- tetragonal HfO₂ (100) on a tetragonal Ba₂PbO₄ (001) substrate: ML-r²SCAN+rVV10 (remark: this method failed a lab check) interface separation energy 1.67 J/m2
- orthorhombic KAuO₂ (010) on a tetragonal CuGaSe₂ (101) substrate: ML-r²SCAN+rVV10 (remark: this method failed a lab check) interface separation energy 0.22 J/m2
- hexagonal WS₂ (0001) on a cubic LaCd (110) substrate: ML-r²SCAN+rVV10 (remark: this method failed a lab check) interface separation energy 1.00 J/m2
- cubic CdTe (110) on a hexagonal ZnO (112̄0) substrate: ML-r²SCAN+rVV10 (remark: this method failed a lab check) interface separation energy 0.53 J/m2
- Pm-3m LaMg(111) on P-4m2 InGaSb2(100) [zincblende (110)]: ML-r²SCAN+rVV10 (remark: this method failed a lab check) interface separation energy 2.06 J/m2
- F-43m AlAs(100) on P63/mmc GaS(0001): ML-r²SCAN+rVV10 (remark: this method failed a lab check) interface separation energy 0.29 J/m2
- cubic AlAs (100) on a chalcopyrite AgGaTe₂ (101) substrate: ML-r²SCAN+rVV10 (remark: this method failed a lab check) interface separation energy 1.01 J/m2
- orthorhombic BaCl₂ (101) on an orthorhombic SrCaGe (101) substrate, coincidence cell 3: ML-r²SCAN+rVV10 (remark: this method failed a lab check) interface separation energy 0.77 J/m2